Values estimated by a neural network for real and hypothetical materials (not first-principles results):

formula	symmetry	system	theory	remark	result
C6H6ReNbO2	#11	-	ML-r²SCAN+rVV10	-	hole effective mass 5.9 m₀
Sr4RhGa	C2/c	-	ML-PBEsol	-	compression modulus 24.3 GPa
TiCu4Te2Se3O	#123	-	ML-r²SCAN+rVV10	-	compression modulus 44.2 GPa
BaCaZnS3	Cmcm	(001) surface	ML-r²SCAN	-	ΔE_H* (r2SCAN) 1.38 eV
ZnS0.6875Te0.3125/Al0.0625Ga0.9375As on Ge(110)	-	-	ML-HSE06 + SOC	this method failed a lab check	conduction band offset of Al0.0625Ga0.9375As with respect to ZnS0.6875Te0.3125 -0.02 eV
Cu2HgIn2S5	#8	substitutional N impurity at the S site, in the growth that favours it most	ML-r²SCAN with HSE06 band edges	further charges may be stable	defect formation energy with EF halfway between the VBM and CBM 3.04 eV
YAgSe2	#19	substitutional Nb impurity at the Y site	ML-DD-RSH-CAM	further charges may be stable	(1+/0) defect level above the top of the valence band 0.79 eV
amorphous Zr67Nb22Cu11 oxide	-	-	ML-r²SCAN+rVV10	a learned potential made the glass	density 5.37 g/cc
amorphous In20Sb26Te10S44	-	-	ML-r²SCAN with HSE06's shift	a learned potential made the glass; this method failed a lab check	predicted Tauc gap 0.95 eV
BeGeN2	#33	(1 0 0) slab, from the bulk band edges	ML-r²SCAN	-	IP 6.37 eV
Al(111) bonded to ZrO2(001) (baddeleyite type)	-	-	ML-r²SCAN+rVV10 with HSE06 band edges	-	Ec − EF at the interface 0.90 eV
rhombohedral KNdS2(10-14) covered by cubic RbF(100)	-	-	ML-r²SCAN+rVV10	this method failed a lab check	work of interfacial separation 0.52 J m⁻²
amorphous 73.6SnO2·9.9Ga2O3·16.5GeO2	-	-	ML-r²SCAN+rVV10	a learned potential made the glass	Young's modulus of elasticity 120 GPa
SeO3	#62	-	ML-r²SCAN	-	static k value 9.8
Ba12Sc4Ni3Bi16Rh	#12	-	ML-r²SCAN	-	G-modulus 17.3 GPa
GaGeSe	R-3m	-	ML-r²SCAN and r²SCAN+rVV10	-	static k value 10.8
SrIr4Si2	P42/mnm	-	ML-r²SCAN	-	predicted VBM–CBM gap 0.00 eV
MnAl6	Cmcm	(131) surface	ML-r²SCAN	-	WF 4.22 eV
Mg4In2O7	#194	neutral O vacancy, O-rich	ML-r²SCAN	-	formation enthalpy 4.12 eV
RaSrMgP2	#36	substitutional La impurity at the Ra site	ML-HSE06	further charges may be stable	(1+/0) defect level above the top of the valence band 1.57 eV
crystalline Cu3Pd in contact with amorphous HfSiO4, with 4.5 O/nm² at the interface	-	-	ML-r²SCAN	a learned potential made the glass	unrelaxed work of separation 1.57 J m⁻²
La4MgSc2Cu5	#221	-	ML-r²SCAN	without LO-TO splitting	highest Γ-point phonon frequency 200 cm^-1
CsSnBi	#20	(0 1 0) slab	ML-r²SCAN	-	IP 3.20 eV
GaP–ZnCdS (Zn fraction 0.3125) heterointerface grown on Ge(110)	-	-	ML-HSE06 + SOC	this method failed a lab check	conduction band offset of Zn0.3125Cd0.6875S with respect to GaP -0.53 eV